Q: What does ML-r2SCAN meta-GGA give for monoclinic BaV<sub>4</sub>O<sub>11</sub> (P2<sub>1</sub>/c, monoclinic)?
A: The Debye temperature is 382 K.